Predictions of a model fitted to DFT for materials that may not exist (not simulated directly)

With ML-r2SCAN+rVV10 with HSE06 band edges, we obtain for an actinium dihydride (110) [Fm-3m]/potassium hydride (110) [Fm-3m] Schottky contact (remark: this method failed a lab check) a Schottky barrier Φ$_{n}$ of 0.83 eV.
Calculations on Re4Mo2W9N18 (Pmn21) with ML-DFT (r2SCAN) yield an incompressibility of 347 GPa.
Calculations on Sr$_{2}$IrZn$_{3}$Sb$_{4}$ (P-4m2, no. 115) with ML-DFT (r2SCAN) yield an unscreened plasma frequency of 4.41 eV.
Calculations on CaBi2TeWO9 (Pna21) with ML-DFT (r2SCAN) yield an estimated energy gap of 2.90 eV.
Calculations on an YGe$_{3}$(021) [Cmcm]/Li$_{2}$CeN$_{2}$(0001) [P-3m1] Schottky contact with ML-r2SCAN+rVV10 with HSE06 band edges (remark: this method failed a lab check) yield a Schottky barrier Φ$_{n}$ of 1.26 eV.
With ML-DFT (r2SCAN), we obtain for a (103)-oriented surface of Sc$_{2}$TiAuN (P4/mmm, no. 123) a γ$_{surf}$ of 1.98 J m-2.
With ML-DFT (r2SCAN), we obtain for YZn$_{11}$Ge (P222$_{1}$, no. 17) an average linear thermal expansivity at T = 300 K of 19.7 ppm/°C.
Calculations on a pair of Si_Y and Y_Si antisite defects in YV$_{2}$Si$_{20}$ (Fd-3m, no. 227) (charge: 0) with ML-DFT (r2SCAN) yield a formation energy of a pair of neighbouring anti-site defects of 2.86 eV.
With ML-r2SCAN with hybrid band edges, we obtain for a-Si$_{0.8}$Dy$_{0.2}$O$_{1.9}$ in contact with gallium nitride (remark: a learned potential made the glass; this method failed a lab check; 4f levels left out) an electron tunneling barrier of 3.54 eV.
With ML-DFT (r2SCAN), we obtain for amorphous As48La23Ti21W8 oxide (remark: a learned potential made the glass) a low-frequency dielectric constant of 14.6.
With ML-r2SCAN+rVV10, we obtain for a lithium fluoride (100) [Fm-3m]/aluminum(110) [Fm-3m] stack, coincidence cell 3 (remark: this method failed a lab check) an ideal work of separation (W$_{sep}$) of 0.40 J m-2.
Calculations on Al0.6875Ga0.3125N/In0.125Ga0.875N on ZnO(0001) with ML-HSE06 with spin–orbit coupling (remark: this method failed a lab check) yield a CBO (In$_{0.125}$Ga$_{0.875}$N − Al$_{0.6875}$Ga$_{0.3125}$N) of -1.10 eV.
Calculations on Mg6CrFeO9 (Fm-3m) with ML-r2SCAN+U and HSE06 yield a high-frequency dielectric constant ε$_{∞}$ of 3.41.
With ML-r2SCANh, we obtain for Cs3KMg3Al4CdSe12 (Pmm2) a static relative permittivity of 8.5.
With an ML model of the study of adsorption in HSE06 (starting from r2SCAN's structures), we obtain for the (100) surface of Cu2SnSeTe2 (Cmc21) a sulfur adsorption energy calculated with the HSE06 hybrid functional of 0.93 eV.
With ML-r2SCAN with HSE06 band edges, we obtain for copper-site terbium in Cu$_{2}$HgGeS$_{4}$ (Pmn2$_{1}$, no. 31) (remark: further charges may be stable; 4f levels left out) a (0/+) thermodynamic transition level above the valence band edge of 1.11 eV.
With ML-DFT (r2SCAN), we obtain for CeCuAs (P63/mmc) an unscreened plasma frequency of 0.98 eV.
Calculations on oxygen-site phosphorus in Ca$_{2}$Sb$_{2}$O$_{7}$ (Imma, no. 74) with ML-r2SCAN with HSE06 band edges (remark: further charges may be stable) yield a (-/0) thermodynamic transition level above the valence band edge of 2.87 eV.
Calculations on Ta$_{10}$N$_{9}$ (R-3m, no. 166) with ML-DFT (r2SCAN) yield a modulus of rigidity of 197 GPa.
Calculations on germanium-site antimony in HfTi$_{2}$GeO$_{8}$ (I-4m2, no. 119) with ML-hybrid DFT (HSE06) (remark: further charges may be stable) yield a (-/0) thermodynamic transition level above the valence band edge of 4.02 eV.
Calculations on the AgSb$_{0.75}$Ta$_{0.25}$O$_{3}$/PbTi$_{0.75}$Sn$_{0.25}$O$_{3}$ interface, pseudomorphic on SrTiO$_{3}$(001) with an ML model of a dielectric-dependent hybrid with spin–orbit coupling (remark: this method failed a lab check) yield a CBO (PbSn$_{0.25}$Ti$_{0.75}$O$_{3}$ − AgTa$_{0.25}$Sb$_{0.75}$O$_{3}$) of 0.84 eV.
With ML-hybrid DFT (HSE06), we obtain for amorphous silicon-antimony-selenium-sulfur (5 at.% Si, 7 at.% Sb, 64 at.% Se and 24 at.% S) (remark: a learned potential made the glass) an estimated band gap (tail states excluded) of 2.21 eV.
Calculations on Ti$_{2}$VPt$_{9}$ (P4/mmm, no. 123) with ML-DFT (r2SCAN) yield a modulus of rigidity of 116 GPa.
With an ML model of a dielectric-dependent hybrid with spin–orbit coupling, we obtain for the Pb$_{0.5}$Ba$_{0.5}$ZrO$_{3}$/potassium tantalate interface, pseudomorphic on KTa$_{0.25}$Nb$_{0.75}$O$_{3}$(001) (remark: this method failed a lab check) a VBO (Ba$_{0.5}$Pb$_{0.5}$ZrO$_{3}$ − KTaO$_{3}$) of 0.86 eV.